Values estimated by a neural network for known or invented materials (not calculations):

formula	symmetry	functional	free-carrier plasma frequency [eV]
tetragonal gold chromium iron boride (Au2CrFe5B2)	P4/mbm, no. 127	ML-r2SCAN meta-GGA	3.13